Every entry in this file is a machine-learned estimate of what the listed functional would return, not a calculated or measured result. Some random noise has been added.

Modelling Zr at an interstitial site added to a dopant-vacancy complex of composition Sb2V in Si with ML-hybrid DFT (HSE06), one finds that the attachment energy (one extra neutral interstitial joining a neutral cluster, positive if bound) is about 2.13 eV.
Applied to a film of Ni(001) on TiO2(110) (rutile structure) with 6.5e14 atoms/cm² of B at the interface (remark: not checked against measurements), ML-DFT (r2SCAN) gives the separation energy per unit area (after relaxation, impurity kept on the side that minimizes the energy) as 1.2 J/m^2.
The ML-r²SCAN+rVV10 result for the relaxed work of adhesion of Nb(110) on Zr-terminated CaZrO3(010) (orthorhombic perovskite structure) with O impurities at 2.3e14 cm⁻² between them (remark: this method failed a lab check: a work of adhesion's change between two substrates) is 1.9 J/m^2.
The ML-DFT (r2SCAN) result for the minimum segregation energy (interface minus semiconductor interior, at the most favourable site) of one Bi atom in place of a host Si atom at the plane of contact between TiSb and Si(001) (remark: an idealized interface) is -1.2 eV.
Going by ML-r²SCAN+rVV10, the impurity-modified work of separation for a layer of Au(001) on a substrate of In2O3(110) (bixbyite structure) with 6.9 atoms/nm² of C sandwiched between them (remark: this method failed a lab check: a work of adhesion's change between two substrates) should be 1.21 J/m^2.
ML-hybrid DFT (HSE06) puts the binding energy (neutral defects, positive means attraction) for the niobium–titanium complex (Nbᵢ–Tiᵢ) in 2H-WSe₂ at 0.9 eV.
For Mn at an interstitial site at an interface site in the Er/SiGe(001) stack (remark: an idealized interface), we find the ML-DFT (r2SCAN) segregation energy per atom (most stable interface position minus a position inside the semiconductor) to be -2.0 eV.
Entry for a defect pair of interstitial zinc and a selenium dopant on a germanium site in zinc-blende Si0.5Ge0.5 (atomically ordered alloy): ML-hybrid DFT (HSE06) binding energy for neutral defects (positive = bound) = 1.47 eV.
The ML-DFT (r2SCAN) result for the interfacial dopant segregation energy of the Lu3Si5/Ge(001) interface with substitutional Bi on the Ge site (remark: an idealized interface) is about -1.3 eV.
